crystal  symmetry  functional  hole mass [m_e]
Pr2MnBr3O3  C2/m  ML-r2SCAN+U  3.2
orthorhombic Na$_2$CdBr$_4$  Pbam  ML-r2SCAN+rVV10  2.1